Formula	Space group	Case	Functional	Remark	Result
rhombohedral NaTlPb2Cl6	R3	-	ML-DFT (r2SCAN)	-	r2SCAN gap without SOC 3.74 eV
monoclinic SrZrGe2O7	C2	at 300 K	ML-DFT (r2SCAN)	-	frequency at which the normalised accumulated lattice thermal conductivity reaches 50% 75.8 cm^-1
SrBa3Cu2O6	Cm	-	ML-r2SCAN and HSE06	-	highest infrared-active longitudinal optical mode frequency 587 cm^-1
a-Zn27.3Si5.6Te5.2La5.2O56.7	-	-	ML-r2SCAN with HSE06's shift	a learned potential made the glass; this method failed a lab check	refractive index at 633 nm 1.946
tetragonal HfZn4Si2	P42/mnm	-	ML-DFT (r2SCAN)	-	minimum unscreened plasma energy over polarizations 3.71 eV
monoclinic LiAl(SeO4)2	C2	-	ML-DFT (r2SCAN)	-	predicted smallest direct gap including spin–orbit coupling (SOC) 4.61 eV
a-Ti10.6Nb7.5Hf7.8Ta5.3O68.8	-	-	ML-r2SCAN+rVV10	a learned potential made the glass	mean bond length ⟨d⟩ 1.994 Å
tetragonal Be2PCl	I-42d	-	ML-hybrid DFT (HSE06)	-	predicted direct gap Eg^dir 3.36 eV
tetragonal ZnInAlSe4	I-4	-	ML-DFT (r2SCAN)	-	shear wave velocity 2.19 km/s
tetragonal Na3Ca2Ta6BRuN10	P4/mmm	-	ML-DFT (r2SCAN)	-	solar absorptance αs (opaque) 55.3 %
Rb2HPO4	P21	-	ML-DFT (r2SCAN)	-	cohesive energy 4.50 eV atom⁻¹
CaScNi4In2	Pmm2	-	ML-DFT (r2SCAN)	-	ρλ along the worst axis 20.5 ×10⁻¹⁶ Ω m²